Estimates, from a fitted model

Working with Na5S3 (I4/mcm)? Remember its ML-estimated H_V is 0.91 gigapascals.
It is known that Gd3Sn5 has an ML-estimated microhardness of 1.78 gigapascals.